Machine-learning estimates, not calculations

## baddeleyite-type HfO2, W_Hf substitutional defect adjacent to substitutional I on the O site
surrogate HSE06 results
remark: shallow levels aren't counted
energy of the +3/+2 transition above the valence band top: 2.49 eV

## wurtzite GaN (P63mc), nearest-neighbour pair of a vacant N site and the In-on-Ga substitution
ML-predicted HSE06 results
remark: shallow levels aren't counted
transition level above valence band (+1/0): 2.9 eV